These calculated values have been blurred a little, so none is exact.

In approximate r²SCAN, the metastable transition level above valence band (+1/0) associated with a defect pair of strontium substituting for hafnium and interstitial lithium in monoclinic HfO2 (P21/c) (remark: the host may rearrange around Sr_Hf–Li_i(+1)) is 1.10 eV.
For a defect pair of fluorine substituting for oxygen and nitrogen substituting for oxygen in rutile GeO2 (P42/mnm) (remark: F_O–N_O(+4) may not be converged), we find the approximate PBE0 metastable transition level above valence band (+5/+4) to be about -0.06 eV.
According to approximate HSE06, the metastable transition level above valence band (-2/-3) for a defect pair of nitrogen substituting for oxygen and strontium substituting for hafnium in m-HfO2 equals about 2.0 eV.
Approximate HSE06 metastable transition level above valence band (0/-1) for a defect pair of oxygen substituting for fluorine and oxygen substituting for fluorine in fluorite CaF2: 5.19 eV.
Approximate HSE06 | a defect pair of lanthanum substituting for zirconium and interstitial hydrogen in baddeleyite (ZrO2) | metastable transition level above valence band (0/-1) | about 5.2 eV
Evaluating the metastable transition level above valence band (+1/0) for a defect pair of carbon substituting for oxygen and scandium substituting for zirconium in baddeleyite (ZrO2) with approximate HSE06 gives 3.4 eV.
With exchange and correlation described by approximate HSE06, the metastable transition level above valence band (-3/-4) for a defect pair of gallium substituting for hafnium and gallium substituting for hafnium in HfZrO4 (Pc, ordered alloy) (remark: some electrons of Ga_Hf–Ga_Hf(-4) may be the host's own) is about 5.1 eV.
The approximate r²SCAN prediction for the metastable transition level above valence band (0/-1) of phosphorus substituting for silicon in zircon (ZrSiO4) is 4.25 eV.
Evaluating the metastable transition level above valence band (+5/+4) for a defect pair of carbon substituting for oxygen and yttrium substituting for hafnium in HfZrO4 (Pc, ordered alloy) (remark: the host may rearrange around C_O–Y_Hf(+5); C_O–Y_Hf(+5) may not be converged) with approximate r²SCAN gives about 2.42 eV.
Our approximate r²SCAN estimate of the metastable transition level above valence band (-1/-2) for a defect pair of aluminum substituting for silicon and aluminum substituting for silicon in HfSiO4 (I41/amd) is 0.50 eV.
For the metastable transition level above valence band (+1/0) of a defect pair of fluorine substituting for oxygen and a native oxygen interstitial in beta-Ga2O3 (C2/m) (remark: the host may rearrange around F_O–O_i(+1); F_O–O_i(0) has rearranged away from the named sites), approximate HSE06 yields about 2.05 eV.
According to approximate HSE06, the metastable transition level above valence band (-2/-3) for a defect pair of carbon substituting for nitrogen and the gallium vacancy in GaN (remark: C_N–v_Ga can rearrange into a lower defect) equals about 2.33 eV.
In the case of a defect pair of hafnium substituting for gallium and sulfur substituting for oxygen in β-Ga2O3 (C2/m) (remark: Hf_Ga–S_O(+5) may not be converged; the host may rearrange around Hf_Ga–S_O(+5)), the metastable transition level above valence band (+5/+4) from approximate HSE06 is about 1.82 eV.
The short answer is that the approximate HSE06 metastable transition level above valence band (-1/-2) for a defect pair of yttrium substituting for hafnium and yttrium substituting for hafnium in ferroelectric orthorhombic HfO2 is 0.8 eV.
Within approximate r²SCAN, the metastable transition level above valence band (-2/-3) for a defect pair of lanthanum substituting for hafnium and strontium substituting for hafnium in HfZrO4 (Pc, ordered alloy) comes to 0.52 eV.
The metastable transition level above valence band (0/-1) for a defect pair of nitrogen substituting for oxygen and nitrogen substituting for oxygen in HfZrO4 (Pc, ordered alloy), according to approximate r²SCAN, is 2.48 eV.
In this work, the metastable transition level above valence band (+2/+1) for a defect pair of tin substituting for gallium and tellurium substituting for arsenic in GaAs at the approximate HSE06 level is about 1.1 eV.
